crystal, space group, functional, remark, result
TcCo26V4Ti4, I4/mmm, ML-r²SCAN, -, formation energy from the elements -0.13 eV/atom
amorphous SiO2/HfO2 with an oxide layer of 75% Ag and 25% Sc, -, ML-r²SCAN, a learned potential made the glass; this method failed a lab check; the HfO2 is largely crystalline, threshold voltage shift -0.853 V
amorphous Cr62Sc19Al10Hf9 oxynitride with 13% N, -, ML-r²SCAN with HSE06's shift, a learned potential made the glass; this method failed a lab check, predicted Tauc bandgap Eg 3.65 eV
largely disordered Tl3Ni on amorphous ZrO2 with 4.5 O/nm² between them, -, ML-r²SCAN, a learned potential made the glass, unrelaxed interfacial separation energy per unit area 1.95 J m⁻²